Estimated by a model fitted to DFT

* 4H-SiC, 0 state of Cd(i): ML-estimated HSE06 migration barrier 1.12 eV
* CdTe, 0 state of interstitial W, zinc-blende: ML-r2SCAN kinetic barrier to long-range diffusion 0.92 eV
* wurtzite ZnO, 0 state of vacancy-assisted Ge on Zn sites (with V_Zn): estimated r2SCAN migration barrier 1.69 eV
* ZrO2 in P42/nmc, Ni in interstitial configuration with charge +3, tetragonal: ML-r2SCAN migration barrier 1.97 eV
* rhombohedral YOF, mobile interstitial Au, q = +1: ML-r2SCAN migration barrier 1.27 eV
* HfO2, +3 state of Bi interstitial, polar orthorhombic: ML-estimated r2SCAN diffusion barrier 2.07 eV